{"compound": "Sc4Ca8Sr6SiO26", "space_group": "P212121, orthorhombic", "method": "ML-DFT-r2SCAN", "r2SCAN band gap before spin-orbit correction [eV]": 2.49}